Estimated by a model fitted to DFT

- BaMg2As2(10-11) with a CoPt(101) overlayer: surrogate r²SCAN+rVV10 (remark: this method failed a lab check: work of separation) work of separation 1.43 J/m²
- AlP(100) with a SbI3(0001) overlayer: surrogate r²SCAN+rVV10 work of separation 0.4 J/m²
- Imm2 Cu2GeTe3(101) on Fd-3m LiGa(111): surrogate r²SCAN+rVV10 work of separation 1.42 J/m²
- TlCl(100) with a FePt(001) overlayer: surrogate r²SCAN+rVV10 (remark: this method failed a lab check: work of separation) work of separation 0.48 J/m²
- Sr4P2O(001) with a Co2MnSi(111) overlayer: surrogate r²SCAN+rVV10 (remark: this method failed a lab check: work of separation) work of separation 1.61 J/m²
- IrO2(110) with a ScS(100) overlayer: surrogate r²SCAN+rVV10 work of separation 3.83 J/m²
- FeP2(101) with a Cu(100) overlayer: surrogate r²SCAN+rVV10 (remark: this method failed a lab check: work of separation) work of separation 3.02 J/m²
- TmAu(111) with a PdAs2(111) overlayer: surrogate r²SCAN+rVV10 work of separation 3.05 J/m²
- C2/m TaTe2(20-1) on P4/mmm NbIr(101): surrogate r²SCAN+rVV10 work of separation 1.51 J/m²
- Ag2O(110) with an AlP(110) overlayer: surrogate r²SCAN+rVV10 work of separation 2.79 J/m²
- Rb2Se(111) with a Ba5Ta4O15(0001) overlayer: surrogate r²SCAN+rVV10 work of separation 0.91 J/m²
- Pmn21 AgCd2GaS4(100) on Fm-3m Na2Se(110): surrogate r²SCAN+rVV10 work of separation 0.58 J/m²
- PbI2(0001) with a Ti2AlC(0001) overlayer: surrogate r²SCAN+rVV10 (remark: this method failed a lab check: work of separation) work of separation 1.47 J/m²
- HfB12(110) with a TiGa3(112) overlayer: surrogate r²SCAN+rVV10 work of separation 3.28 J/m²
- SrTiN2(001) with a VP(10-10) overlayer: surrogate r²SCAN+rVV10 (remark: this method failed a lab check: work of separation) work of separation 0.68 J/m²
- CuBr(111)A with a Ta2C(0001) overlayer: surrogate r²SCAN+rVV10 (remark: this method failed a lab check: work of separation) work of separation 1.97 J/m²
- RuTe2(100) with a Ni3C(10-14) overlayer: surrogate r²SCAN+rVV10 (remark: this method failed a lab check: work of separation) work of separation 2.34 J/m²
- Fm-3m Cu(100) on Pna21 MgSiN2(100): surrogate r²SCAN+rVV10 (remark: this method failed a lab check: work of separation) work of separation 1.87 J/m²
- BaTe2(100) with an Ag(100) overlayer: surrogate r²SCAN+rVV10 (remark: this method failed a lab check: work of separation) work of separation 0.98 J/m²
- VH2(111) with a Li(110) overlayer: surrogate r²SCAN+rVV10 work of separation 1.45 J/m²
- P4/mmm NbIr(110) on Cmcm ZrGe2(021): surrogate r²SCAN+rVV10 work of separation 3.68 J/m²
- Cu2SiSe3(010) with a Sr2B2O5(001) overlayer: surrogate r²SCAN+rVV10 work of separation 1.14 J/m²
- ZrW2(111) with a Ca(100) overlayer: surrogate r²SCAN+rVV10 work of separation 2.37 J/m²
- I41/a BaMoO4(101) on Fdd2 PtF4(110): surrogate r²SCAN+rVV10 work of separation 0.7 J/m²
- Pm-3m BaSnO3(100) on Pnnm OsP2(101): surrogate r²SCAN+rVV10 work of separation 2.41 J/m²
- SrMg(111) with a PtGe(011) overlayer: surrogate r²SCAN+rVV10 work of separation 2.5 J/m²
- IrGe4(0001) with a Nb3Te(111) overlayer: surrogate r²SCAN+rVV10 work of separation 3.7 J/m²
- PdP2O6(210) with a tetragonal BaTiO3(100) overlayer: surrogate r²SCAN+rVV10 work of separation 1.01 J/m²
- CoSi2(110) with a ZrB12(110) overlayer: surrogate r²SCAN+rVV10 work of separation 3.97 J/m²
- ZrB2(11-20) with a CuAu(110) overlayer: surrogate r²SCAN+rVV10 work of separation 3.29 J/m²
- SrV2O6(100) with a PaN(111) overlayer: surrogate r²SCAN+rVV10 (remark: this method failed a lab check: work of separation) work of separation 2.72 J/m²
- Ni3Si(100) with a Mo5Si3(100) overlayer: surrogate r²SCAN+rVV10 work of separation 5.23 J/m²